Estimates from a network trained on simulations.

When Sr2TiSnSi2O10 [P2_1/c] is calculated with ML-HSE, the electronic part of the relative permittivity (ε_el) is 3.33.
When Ce2As3H4RhO12 [P2_1] is calculated with ML-HSE, the electronic part of the relative permittivity (ε_el) is 3.30.